Predictions of a model fitted to DFT for real and hypothetical materials (not first-principles results).

ML-r2SCAN with HSE06 band edges run on Ca₃AlP₃ in Pnma, magnesium incorporated on the aluminum sublattice, defect formation energy minimized over growth conditions (remark: further charges may be stable) finished: defect formation energy with E_F halfway between the VBM and CBM = 0.22 eV
ML-r2SCAN with HSE06 band edges run on VIr₃/Ga₂AsP (001) metal-semiconductor junction (remark: this method failed a lab check) finished: electron barrier height = 0.98 eV